Crystal & Space group & System & Theory & Remark & Result \\
\hline
BiO3 & C2/m & - & ML-r2SCAN+rVV10 & - & static dielectric constant ε_0 12.7 \\
As7FeCr24Se48 & Cm & - & ML-r2SCAN+rVV10 & - & G 25.1 GPa \\
TlS4O6Br & P6/mmm & - & ML-HSE & - & estimated bandgap 3.80 eV \\
Pd4Co15Ga30Ce2 & R-3m & - & ML-r²SCAN & - & bulk modulus K 128 GPa \\
Ti2SrO5 & Pbam & - & ML-r²SCAN & - & static dielectric constant ε_0 29.7 \\
CdMg3S4 & I-42m & - & ML-r²SCAN & - & G 20.7 GPa \\
Fm-3m Rb2O(110) on I-4 Cu2ZnSnS4(100) & - & - & ML-r2SCAN+rVV10 & this method failed a lab check & W_sep 0.98 J/m2 \\
38.5Nb2O5·46.2HfO2·15.4La2O3 glass & - & - & ML-r2SCAN+rVV10 & a learned potential made the glass & elastic modulus (E) 91 GPa \\
In0.4375Ga0.5625As0.4375Sb0.5625–InAs heterointerface, pseudomorphic on In0.8125Al0.1875As(001) & - & - & ML-HSE06 + spin-orbit coupling & this method failed a lab check & valence band offset (first layer relative to the second layer) 0.44 eV \\
K2LiIn4AuS8 & P1 & - & ML-HSE & - & estimated bandgap 2.72 eV \\
KBiC2O6 & C2/c & - & ML-r²SCAN & - & conduction-band effective mass 2.25 m_0 \\
Sc3GaO6 & Cmc21 & (110) surface & ML-r²SCAN & - & ionization energy 6.37 eV \\
CoSc2Ge2 & C2/m & - & ML-r²SCAN & - & bulk modulus K 110 GPa \\
Sr2SF2 & I4/mmm & V(F) & ML-DD-RSH-CAM & further charges may be stable & (1+/0) donor level above the valence band 3.63 eV \\
In0.375Al0.25Ga0.375As0.5Sb0.5–AlxGa1−xSb (x = 0.4375) heterointerface, pseudomorphic on InAs(001) & - & - & ML-HSE06 + spin-orbit coupling & this method failed a lab check & conduction band offset (second layer relative to the first layer) 0.64 eV \\
Al4O3F5 & Cmcm & - & ML-r2SCAN+U and HSE06 & - & static dielectric constant ε_0 7.0 \\